{"formula": "LaScMn4In2", "sg": "R-3m, no. 166", "xc": "ML-DFT (r2SCAN)", "Im ε_inter at ħω = 0.5 eV": 60}
{"formula": "VGa2Al8", "sg": "I4mm, no. 107", "xc": "ML-DFT (r2SCAN)", "Im ε_inter at ħω = 0.5 eV": 97}
{"formula": "Nb12CuRh3", "sg": "P-6m2", "xc": "ML-DFT (r2SCAN)", "Im ε_inter at ħω = 0.5 eV": 131}
{"formula": "Y10ZnAg3Se4", "sg": "P2/c, no. 13", "xc": "ML-DFT (r2SCAN)", "Im ε_inter at ħω = 0.5 eV": 55}
{"formula": "Mg8Pt2Al", "sg": "C2/m, no. 12", "xc": "ML-DFT (r2SCAN)", "Im ε_inter at ħω = 0.5 eV": 98}
{"formula": "Sc4Zn3Co", "sg": "P4/mmm", "xc": "ML-DFT (r2SCAN)", "Im ε_inter at ħω = 0.5 eV": 30.0}
{"formula": "LiCu2Pt4Au4", "sg": "P2/m, no. 10", "xc": "ML-DFT (r2SCAN)", "Im ε_inter at ħω = 0.5 eV": 79}
{"formula": "Mg3B2Ir5", "sg": "R-3m, no. 166", "xc": "ML-DFT (r2SCAN)", "Im ε_inter at ħω = 0.5 eV": 72}